Estimated by a model fitted to DFT

| formula | theory | remark | ideal work of separation [J m⁻²] |
|---|---|---|---|
| Fm-3m Ni(100) on P42/mnm CoGa3(001) | ML-r2SCAN+rVV10 | - | 3.82 |
| Tm(101̄1) (P6₃/mmc) grown on Hf(101̄0) (P6₃/mmc) | ML-r2SCAN+rVV10 | - | 2.95 |
| ZnPdF₆(011̄2) (R3̄) grown on Si₂N₂O(100) (Cmc2₁) | ML-r2SCAN+rVV10 | - | 2.66 |
| Ni₃C(112̄3) (R3̄c) grown on CdP₂(100) (Pna2₁) | ML-r2SCAN+rVV10 | this method failed a lab check: work of separation | 1.92 |
| P4/nmm PbBrF(001) on Pnma Ca2Ge(100) | ML-r2SCAN+rVV10 | - | 0.43 |
| TlInS₂(101̄2) (P6₃/mmc) grown on KMgH₃(110) (Pm3̄m) | ML-r2SCAN+rVV10 | - | 0.8 |
| I4/mmm In(110) on R-3m RbHoO2(10-14) | ML-r2SCAN+rVV10 | this method failed a lab check: work of separation | 0.64 |
| Ni₃N(0001) (P6₃22) grown on SnS(100) (Pnma) | ML-r2SCAN+rVV10 | this method failed a lab check: work of separation | 1.71 |
| R-3m CuCrO2(01-12) on Ima2 Ba2In2O5(100) | ML-r2SCAN+rVV10 | - | 1.76 |
| AgTcO₄(112) (I4₁/a) grown on PbF₂(111) (Fm3̄m) | ML-r2SCAN+rVV10 | - | 0.44 |
| ScB₂(112̄0) (P6/mmm) grown on SrBi₂Ta₂O₉(100) (Cmc2₁) | ML-r2SCAN+rVV10 | this method failed a lab check: work of separation | 3.5 |
| Tm(101̄0) (P6₃/mmc) grown on BaGeO₃(001) (P2₁2₁2₁) | ML-r2SCAN+rVV10 | this method failed a lab check: work of separation | 1.62 |
| Ca(100) (Fm3̄m) grown on RuAl₂(001) (Fddd) | ML-r2SCAN+rVV10 | this method failed a lab check: work of separation | 2.01 |
| TiSi₂(010) (Fddd) grown on BaCu₂O₂(001) (I4₁/amd) | ML-r2SCAN+rVV10 | this method failed a lab check: work of separation | 2.28 |
| Rh(100) (Fm3̄m) grown on RbLaS₂(0001) (R3̄m) | ML-r2SCAN+rVV10 | this method failed a lab check: work of separation | 0.38 |
| Co₂FeGa(100) (Fm3̄m) grown on Al₄C₃(0001) (R3̄m) | ML-r2SCAN+rVV10 | this method failed a lab check: work of separation | 2.56 |
| Pm-3n V3Sn(111) on R-3m GaGeTe(0001) | ML-r2SCAN+rVV10 | this method failed a lab check: work of separation | 1.68 |
| Y₃Ge₄(001) (Cmcm) grown on Nb₅Si₃(100) (I4/mcm) | ML-r2SCAN+rVV10 | - | 2.68 |
| V₂B₃(010) (Cmcm) grown on LaLuO₃(100) (Pnma) | ML-r2SCAN+rVV10 | this method failed a lab check: work of separation | 2.03 |
| Nb(100) (Im3̄m) grown on Ir(100) (Fm3̄m) | ML-r2SCAN+rVV10 | - | 5.93 |
| TlErS₂(0001) (R3̄m) grown on In₆S₇(101) (P2₁/m) | ML-r2SCAN+rVV10 | - | 0.3 |
| HfTe₂(0001) (P3̄m1) grown on Hf₅Ge₃(0001) (P6₃/mcm) | ML-r2SCAN+rVV10 | - | 1.5 |
| Hf(0001) (P6₃/mmc) grown on Li₂CeP₂(0001) (P3̄m1) | ML-r2SCAN+rVV10 | this method failed a lab check: work of separation | 2.04 |
| Ga₂O₃(101̄1) (R3̄c) grown on TiS₂(0001) (P3̄m1) | ML-r2SCAN+rVV10 | - | 0.43 |
| AlSb(110) (F4̄3m) grown on YCrO₃(100) (Pnma) | ML-r2SCAN+rVV10 | - | 1.3 |
| GeS(100) (Pnma) grown on RbAlF₄(111) (P4/mbm) | ML-r2SCAN+rVV10 | - | 0.26 |
| Pmmm KAuO2(011) on F-43m BeS(111)B | ML-r2SCAN+rVV10 | - | 1.26 |
| MnGa(001) (P4/mmm) grown on V₂B₃(010) (Cmcm) | ML-r2SCAN+rVV10 | - | 4.48 |
| Ta₂Te₃(201̄) (C2/m) grown on Pt₂Ge(101̄0) (P6̄2m) | ML-r2SCAN+rVV10 | - | 1.14 |
| Ca(110) (Fm3̄m) grown on ScAl₃(100) (Pm3̄m) | ML-r2SCAN+rVV10 | - | 1.7 |
| TaN(112̄0) (P6̄2m) grown on Si(110) (Fd3̄m) | ML-r2SCAN+rVV10 | this method failed a lab check: work of separation | 2.19 |
| I4/mmm Na2HgO2(001) on P-3m1 Mg3Sb2(0001) | ML-r2SCAN+rVV10 | - | 0.84 |